ML estimates for possibly hypothetical materials (not first-principles results)

[ML-DFT-r2SCAN] (01-18) Y₃SbRu₆Rh surface (R3m): vacuum work function = 3.8 eV
[ML-DFT-r2SCAN] V3Ti (Fm-3m), (331) surface: vacuum work function = 4.0 eV
[ML-DFT-r2SCAN] (100) Ni₁₄GaSi surface (P4/mmm): vacuum work function = 4.6 eV
[ML-DFT-r2SCAN] Ti2Ta3Zn (P-1), (21-1) surface: vacuum work function = 4.5 eV